Estimated by a model fitted to DFT

Task: estimate the estimated r2SCAN+rVV10 result for P63/mmc C(0001) on Pm-3m CsAu(110) (remark: this method failed a lab check: work of separation).
Answer: ideal work of separation 0.35 J m-2

Task: estimate the estimated r2SCAN+rVV10 result for I4/mcm Zr2Ni(110) on Fd-3m Pd13Te3(111).
Answer: ideal work of separation 4.46 J m-2

Q: What does estimated r2SCAN+rVV10 give for Pca21 HfO2(210) on C2/c SnNb2O6(100)?
A: The ideal work of separation is 1 J m-2.

Q: What does estimated r2SCAN+rVV10 give for Pa-3 CuS2(110) on P-43m Cu3TaSe4(110) (remark: this method failed a lab check: work of separation)?
A: The ideal work of separation is 0.89 J m-2.